A fitted model's guesses for known or invented materials

Task: estimate the ML-r2SCAN result for SrZn7O8 (P63/m).
Answer: electronic part of the relative permittivity (εel) 4.09

Q: What does ML-r²SCAN+U and HSE06 give for ZnSrAs4O12 (C2/c)?
A: The electronic part of the relative permittivity (εel) is 2.99.

Q: What does ML-r2SCAN give for ZnCdSn2HgP8 (P212121)?
A: The electronic part of the relative permittivity (εel) is 12.3.

Task: estimate the ML-HSE06 result for PbRuF6 (R-3m).
Answer: electronic part of the relative permittivity (εel) 2.97

Q: What does ML-HSE06 give for SmLuMoO6 (P312)?
A: The electronic part of the relative permittivity (εel) is 4.47.

Q: What does ML-HSE06 give for Bi6UO12 (R-3)?
A: The electronic part of the relative permittivity (εel) is 5.14.

Q: What does ML-r2SCAN give for Na2SnZn3O6 (P31m)?
A: The ε_elec from r2SCAN is 3.63.

Task: estimate the ML-HSE06, on the structure from r²SCAN+rVV10 result for ScSbS3 (P2_1/m).
Answer: optical dielectric constant ε∞ calculated with HSE06 7.89

Q: What does ML-HSE06 give for Ca3MgTl4As4Se12 (C222)?
A: The electronic part of the relative permittivity (εel) is 8.3.

Task: estimate the ML-r2SCAN result for LiP3 (P3_112).
Answer: ε_elec from r2SCAN 8.3

Task: estimate the ML-HSE06, on the structure from r²SCAN+U result for Ra2BiInO5 (Ima2).
Answer: electronic part of the relative permittivity (εel) 4.38

Q: What does ML-HSE06 give for Sr3TeSe2 (P-3m1)?
A: The electronic part of the relative permittivity (εel) is 4.90.

Q: What does ML-r2SCAN give for UTe15O48 (R-3)?
A: The ε_elec from r2SCAN is 4.59.

Q: What does ML-HSE06 give for Mg(OH)Cl (P6_3mc)?
A: The electronic part of the relative permittivity (εel) is 2.65.

Task: estimate the ML-r²SCAN+U and HSE06 result for GeHf3O9 (Pca21).
Answer: electronic part of the relative permittivity (εel) 3.97

Q: What does ML-HSE06 give for CaNi2F9 (P321)?
A: The electronic part of the relative permittivity (εel) is 2.84.

Q: What does ML-HSE06 give for Sm2MgIrO6 (P2_1/c)?
A: The electronic part of the relative permittivity (εel) is 4.87.

Q: What does ML-r2SCAN give for Cu2CdO4 (Fddd)?
A: The electronic part of the relative permittivity (εel) is 8.1.

Q: What does ML-HSE06 give for Gd2MoO6 (I-42m)?
A: The electronic part of the relative permittivity (εel) is 3.74.

Q: What does ML-r²SCANh give for ordered Sr0.5Ca0.5O2 (C2/m)?
A: The electronic part of the relative permittivity (εel) is 2.98.

Task: estimate the ML-HSE06 result for ZnCu4Ge2Pt2O9 (Cc).
Answer: electronic part of the relative permittivity (εel) 5.24

Q: What does ML-HSE06, on the structure from r²SCAN+U give for SmMoO3 (Cmcm)?
A: The electronic part of the relative permittivity (εel) is 5.33.

Task: estimate the ML-HSE06 result for CuSc2(ZrO4)2 (P2_1/c).
Answer: electronic part of the relative permittivity (εel) 4.37

Task: estimate the ML-r2SCAN result for NaCaAlH6 (F-43m).
Answer: ε_elec from r2SCAN 3.64

Q: What does ML-r²SCAN+U and HSE06 give for CrAsO4 (Cmmm)?
A: The electronic part of the relative permittivity (εel) is 4.50.

Q: What does ML-r2SCAN give for BaZnTe2O7 (Ama2)?
A: The electronic part of the relative permittivity (εel) is 4.00.

Q: What does ML-HSE06 give for AgPbF4 (I4/mcm)?
A: The electronic part of the relative permittivity (εel) is 3.36.

Task: estimate the ML-HSE06 result for Be2SiON2 (Cmc2_1).
Answer: electronic part of the relative permittivity (εel) 3.69

Task: estimate the ML-HSEsol result for Sr3Be2Cd2Te6S (P-4m2).
Answer: electronic part of the relative permittivity (εel) 6.55

Task: estimate the ML-r²SCAN and r²SCAN+rVV10 result for RbAlTe2 (I4/mcm).
Answer: electronic part of the relative permittivity (εel) 5.39

Task: estimate the ML-r2SCAN result for NaHg2AlTe4 (C222_1).
Answer: ε_elec from r2SCAN 8.4

Q: What does ML-r2SCAN give for Sr2PaGe2O6 (P-1)?
A: The ε_elec from r2SCAN is 4.85.